Rough figures, taken from calculations and perturbed at random

4H-SiC, silicon–arsenic complex (Si_C–As_Si) / approximate HSE06 hybrid DFT (remark: As_Si–Si_C(+1) can rearrange into a lower defect; As_Si–Si_C can rearrange into a lower defect) / charge-state transition level (-/+) referenced to the VBM: 3.09 eV